Estimates for ideal, clean interfaces

P6222 NbGe2(10-10) on Cmcm SrSn(010) by estimated r2SCAN+rVV10 -> interface separation energy 1.63 J/m2
Au(100) deposited on SrRuO3(010) by estimated r2SCAN+rVV10 -> interface separation energy 1.43 J/m2